Approximate values from a learned model for real and hypothetical materials.

orthorhombic Ge4 Ti3(221) surface [Cmcm] | ML-DFT (r2SCAN) | work function: 4.38 eV
monoclinic Ru1 Sn2 Sr1(30-1) surface [P2_1/m] | ML-DFT (r2SCAN) | work function: 3.71 eV
glassy Ta20.1Hf9.9O70 | ML-r2SCAN+rVV10 (remark: a learned potential made the glass) | Young's modulus: 106 GPa
hexagonal Ge1 Hf1 Ir1(10-10) surface [P-62m] | ML-DFT (r2SCAN) | surface energy: 2.09 J/m2
tetragonal Ge1 Rh2 Si1 Y1 [I4mm] | ML-DFT (r2SCAN) | plasma frequency: 4.31 eV
thallium(0001)–dimolybdenum nitride (100) interface | ML-r2SCAN+rVV10 (remark: this method failed a lab check) | work of separation: 1.64 J/m²
full-Heusler Co2CrAl(110) surface | ML-RPBE | adsorption energy of N by RPBE: -1.12 eV
TlPbPuBr6 [P-31c] | ML-hybrid DFT (HSE06) | electronic permittivity: 3.70
Nb2Te2O [P21/m] | ML-DFT (r2SCAN) | phonon-limited resistivity at 300 K: 163 μΩ cm
PtSn/a-Al2O3 interface, with 2 O/nm² at the interface | ML-DFT (r2SCAN) (remark: a learned potential made the glass) | unrelaxed work of separation: 1.61 J/m²
trigonal Ga1 O6 Te1 Y1 [P-31c] | ML-hybrid DFT (HSE06) | electronic permittivity: 3.50
orthorhombic Ce1 N2 Te1 Th1 [P2_12_12] | ML-DFT (r2SCAN) | electronic permittivity: 11.5
film of hexagonal LiPd(10-11) on fluorite calcium fluoride (111) | ML-r2SCAN+rVV10 with HSE06 band edges (remark: this method failed a lab check) | electron barrier: 2.59 eV
rhombohedral IGZO(11-20)/rhombohedral silver indium oxide (11-20) | ML-r2SCAN+rVV10 with HSE06 band edges | valence offset (film less substrate): -0.91 eV
Sn [I41/amd], dilute Ba solute | ML-DFT (r2SCAN) | heat of solution from its element: -1.16 eV
rhombohedral Ca2 Ga1 Pd3(11-23) surface [R-3m] | an ML model of the study of adsorption in HSE06+D4 (starting from r2SCAN's structures) | adsorption energy of H by HSE06+D4: -0.69 eV
monoclinic O5 P1 Pa1 [C2/c] | ML-hybrid DFT (HSE06) | electronic permittivity: 3.08
Cd15Zn16AlPS31 [P1] | ML-HSEsol | predicted band gap: 2.37 eV
Nb2W3Mo4 [I4/mmm], (211) surface | ML-DFT (r2SCAN) | adsorption energy of OOH by r2SCAN: 1.73 eV
monoclinic Ag2 S3 Si1 [C2/c] | ML-DFT (r2SCAN) | hole mass: 1.25 m_e
Bi3Hf/a-ZrO2 interface | ML-DFT (r2SCAN) (remark: a learned potential made the glass; this method failed a lab check) | effective work function: 3.89 eV
calcium(001)–niobium pentoxide (110) interface | ML-r2SCAN+rVV10 (remark: this method failed a lab check) | work of separation: 2.56 J/m²
MgAu4 [I4/m] | ML-DFT (r2SCAN) | bulk modulus: 135 GPa
glassy silicon-arsenic-antimony-selenium (12 at.% Si, 24 at.% As, 6 at.% Sb and 58 at.% Se) | an ML model of a learned potential | density: 3.94 g/cm³